Estimated by a model fitted to DFT

{"formula": "monoclinic HfO2", "case": "first-neighbour pair formed by Al on the Hf sublattice and one N atom in an interstitial position", "xc": "estimated HSE06", "remark": "shallow levels aren't counted", "transition level above valence band (-2/-4) [eV]": 4}
{"formula": "wurtzite GaN", "case": "nearest-neighbour configuration of the Si_N substitutional defect and an empty N lattice site", "xc": "ML-HSE06", "remark": "shallow levels aren't counted", "energy of the +3/+2 transition above the valence band top [eV]": 0.11}
{"formula": "wurtzite AlN", "case": "Ta_Al substitutional defect with an interstitial Al atom as its nearest neighbour", "xc": "ML-estimated HSE06", "remark": "shallow levels aren't counted", "+5/+3 charge-state transition energy above the VBM [eV]": 2.03}
{"formula": "α-Al2O3", "case": "complex of arsenic replacing an aluminum atom and an extra, interstitial sodium atom", "xc": "ML-predicted HSE06", "remark": "shallow levels aren't counted", "transition level above valence band (-1/-2) [eV]": 7.49}
{"formula": "β-Si3N4", "case": "substitutional Sr on the Si sublattice beside Na in place of one Si atom", "xc": "ML-predicted HSE06", "remark": "shallow levels aren't counted", "transition level above valence band (-2/-3) [eV]": 2.72}
{"formula": "diamond cubic Si", "sg": "Fd-3m", "case": "complex of Te on the Si sublattice and substitutional O on the Si site at nearest-neighbour separation", "xc": "ML-predicted HSE06", "remark": "shallow levels aren't counted", "thermodynamic charge transition level (+1/0) from the valence band [eV]": 0.83}
{"formula": "monoclinic ZrO2", "case": "In on Zr's site next to interstitial Li", "xc": "ML-estimated HSE06", "remark": "shallow levels aren't counted", "location of ε(+1/0) above the valence band edge [eV]": 0.38}
{"formula": "orthorhombic Si2N2O", "case": "Cu on the Si sublattice in the first coordination shell of one S atom in place of a host O atom", "xc": "ML-predicted HSE06", "remark": "shallow levels aren't counted", "(0/-1) level measured from the valence band maximum [eV]": 1.6}